# Estimates from a network trained on simulations for known or invented materials

an ML model of the study of a defect (r2SCAN+rVV10, against HSE06's band edges) gives interstitial hydrogen (H$_{i}$) in tetragonal ordered CuI$_{0.5}$Br$_{0.5}$ (space group I-42d) (remark: further charges may be stable) an energy of formation of the defect with the Fermi energy at the gap centre, in the growth limit that favours it of 1.4 eV.
ML-r2SCAN with HSE06 band edges gives a lanthanum-for-barium substitution (La$_{Ba}$) in monoclinic BaSc$_{2}$Si$_{3}$O$_{10}$ (space group P2$_{1}$/m) (at the chemical potential limit most favorable to the defect) (remark: further charges may be stable) a ΔH$_{f}$ (E$_{F}$ = E$_{VBM}$ + E$_{g}$/2) of -0.4 eV.
ML-r2SCAN with HSE06 band edges predicts that O vacancy in BiInO3 (space group Pnma) (in the growth that favours it most) (remark: further charges may be stable) has a ΔH$_{f}$ (E$_{F}$ = E$_{VBM}$ + E$_{g}$/2) of 1.4 eV.
ML-r2SCAN+rVV10 with HSE06 band edges gives Li on Mg's site in MgHg2S3 (space group Imm2) (in the growth that favours it most) (remark: further charges may be stable) a ΔH$_{f}$ (E$_{F}$ = E$_{VBM}$ + E$_{g}$/2) of 0.3 eV.
ML-r2SCAN+rVV10 with HSE06 band edges gives a fluorine-for-sulfur substitution (F$_{S}$) in rhombohedral GaS (gallium monosulfide) (space group R-3m) (at the chemical potential limit most favorable to the defect) (remark: further charges may be stable) a ΔH$_{f}$ (E$_{F}$ = E$_{VBM}$ + E$_{g}$/2) of 1.6 eV.
ML-r2SCAN with HSE06 band edges predicts that a phosphorus-site vacancy (V$_{P}$) in hexagonal Er$_{3}$PBeS$_{7}$ (space group P6$_{3}$) (at the chemical potential limit most favorable to the defect) (remark: further charges may be stable) has a ΔH$_{f}$ (E$_{F}$ = E$_{VBM}$ + E$_{g}$/2) of 1.8 eV.
ML-r2SCAN with HSE06 band edges predicts that a zinc-for-beryllium substitution (Zn$_{Be}$) in tetragonal Be$_{2}$SnGeAs$_{4}$ (space group I-4) (at the chemical potential limit most favorable to the defect) (remark: further charges may be stable) has a ΔH$_{f}$ (E$_{F}$ = E$_{VBM}$ + E$_{g}$/2) of 0.1 eV.
ML-r2SCAN with HSE06 band edges predicts that an aluminum-for-selenium substitution (Al$_{Se}$) in hexagonal ScNb$_{3}$Se$_{6}$ (space group P6$_{3}$/mcm) (at the chemical potential limit most favorable to the defect) (remark: further charges may be stable) has a ΔH$_{f}$ (E$_{F}$ = E$_{VBM}$ + E$_{g}$/2) of 2.8 eV.